Estimates for ideal, clean interfaces

| Compound | Functional | Remark | Result |
|---|---|---|---|
| cubic SrMg(100)/orthorhombic PdSi(011) stack | ML-estimated r2SCAN+rVV10 | - | work of interfacial separation 2.42 J/m2 |
| I-42d AgGaS2(101) on P4/nmm PbBrF(001) | ML-estimated r2SCAN+rVV10 | - | work of interfacial separation 0.25 J/m2 |
| cubic CeO2(110)/cubic pyrochlore Ca2Nb2O7(110) stack | ML-estimated r2SCAN+rVV10 | - | work of interfacial separation 1.31 J/m2 |
| Pnma CaSnO3(010) on P4/nmm ThOS(001) | ML-estimated r2SCAN+rVV10 | - | work of interfacial separation 1.2 J/m2 |
| cubic CoAl(110)/rutile-type IrO2(100) stack | ML-estimated r2SCAN+rVV10 | - | work of interfacial separation 3.55 J/m2 |
| Fm-3m Cu(100) on Imma BaAg2(011) | ML-estimated r2SCAN+rVV10 | - | work of interfacial separation 1.88 J/m2 |
| hexagonal TiB2(0001)/SiC(111)A (F-43m) stack | ML-estimated r2SCAN+rVV10 | this method failed a lab check: work of separation | work of interfacial separation 5.4 J/m2 |
| cubic TiIr3(100)/cubic ScPdSb(110) stack | ML-estimated r2SCAN+rVV10 | this method failed a lab check: work of separation | work of interfacial separation 3.45 J/m2 |
| cubic Nb3Pt(110)/cubic Cu3VS4(110) stack | ML-estimated r2SCAN+rVV10 | this method failed a lab check: work of separation | work of interfacial separation 2.91 J/m2 |
| cubic FeCo(110)/tetragonal CuAl2(211) stack | ML-estimated r2SCAN+rVV10 | - | work of interfacial separation 4.06 J/m2 |
| SnSe(100) (Pnma)/monoclinic Lu2SiO5(20-1) stack | ML-estimated r2SCAN+rVV10 | - | work of interfacial separation 0.53 J/m2 |
| cubic RhSi(111)/antifluorite K2Te(111) stack | ML-estimated r2SCAN+rVV10 | this method failed a lab check: work of separation | work of interfacial separation 0.84 J/m2 |
| inverse perovskite K3AuO(110)/orthorhombic Ag2BaSnSe4(001) stack | ML-estimated r2SCAN+rVV10 | - | work of interfacial separation 0.37 J/m2 |
| tetragonal Ba3SiO5(112)/monoclinic InTaO4(110) stack | ML-estimated r2SCAN+rVV10 | - | work of interfacial separation 1.16 J/m2 |
| hexagonal YCu5(0001)/tetragonal MoO2(101) stack | ML-estimated r2SCAN+rVV10 | - | work of interfacial separation 2.62 J/m2 |
| tetragonal Pd4S(001)/hexagonal Li3P(0001) stack | ML-estimated r2SCAN+rVV10 | this method failed a lab check: work of separation | work of interfacial separation 2.11 J/m2 |
| Pm-3m RuAl(110) on Fm-3m Al(111) | ML-estimated r2SCAN+rVV10 | - | work of interfacial separation 4.33 J/m2 |
| film of Ni(001) on CaO(110) (rock salt type) | ML-estimated r2SCAN+rVV10 | this method failed a lab check: a work of adhesion's change between two substrates | work of separation (WoS) 1.9 J/m2 |
| I4/mmm ZrH2(101) on P-3m1 ZrTe2(0001) | ML-estimated r2SCAN+rVV10 | - | work of interfacial separation 0.69 J/m2 |
| orthorhombic Ni2Si(001)/orthorhombic ScSi(010) stack | ML-estimated r2SCAN+rVV10 | - | work of interfacial separation 3.47 J/m2 |
| tetragonal Ti3Ge(101)/tetragonal FePt(100) stack | ML-estimated r2SCAN+rVV10 | - | work of interfacial separation 4.77 J/m2 |
| cubic RuTe2(110)/cubic PbSe(110) stack | ML-estimated r2SCAN+rVV10 | - | work of interfacial separation 0.79 J/m2 |
| SiO2(101) (P4_12_12)/tetragonal Ba3In2O6(001) stack | ML-estimated r2SCAN+rVV10 | - | work of interfacial separation 1.97 J/m2 |
| I4/mmm Sr2ZnN2(001) on P-3m1 SrMg2N2(10-11) | ML-estimated r2SCAN+rVV10 | - | work of interfacial separation 0.9 J/m2 |